Surrogate-model predictions for materials that may not exist (not calculations):

Crystal; Space group; Method; Figure of merit ρλ along the optimal transport axis [×10⁻¹⁶ Ω m²]
WRh₆Ni₃V₃; Cmmm; ML-r²SCAN; 11.0
Au₄RuIr₅Sc₁₁F; Cmmm; ML-r²SCAN; 12.7
MnPt₅Mg₂B₂; P4/mbm; ML-r²SCAN; 12.3
Zn₄Au₂La; P4₂/mnm; ML-r²SCAN; 13.7
Zn₁₂Au₇La₂; P-3; ML-r²SCAN; 11.5
ZnNi₂Y; Pmma; ML-r²SCAN; 11.2
Ga₄ZnAu₃; Immm; ML-r²SCAN; 10.4
AuCa₃Sr; Cm; ML-r²SCAN; 26.7
Pt₄CoZn₉YK₂; Cmcm; ML-r²SCAN; 16.6
Ni₅CoV₄; P4/mmm; ML-r²SCAN; 6.54
Bi₄P₄Ir₃Ru₃; Pmn2₁; ML-r2SCAN+rVV10; 27.6
CuRu₅V₃Ge; Cm; ML-r²SCAN; 19.0